{"formula": "monolayer arsenene on NbC(100)", "xc": "ML-r²SCAN+rVV10 with HSE06 band edges", "remark": "this method failed a lab check", "electron barrier [eV]": 0.3}
{"formula": "LaScO₃/BaSnO₃ heterojunction grown on BiScO₃(001)", "xc": "an ML model of a dielectric-dependent hybrid with spin–orbit coupling", "remark": "this method failed a lab check", "hole barrier from the first layer into the second [eV]": 0.6}
{"formula": "(112̄2)-oriented Co₃V₂Hf₃ surface", "sg": "#193", "xc": "ML-r²SCAN", "surface energy [J/m²]": 2.4}
{"formula": "a-Te-Ge-Se (32 at.% Ge and 28 at.% Se, balance Te)", "xc": "ML-r²SCAN with HSE06's shift", "remark": "a learned potential made the glass; this method failed a lab check", "estimated Tauc gap [eV]": 0.7}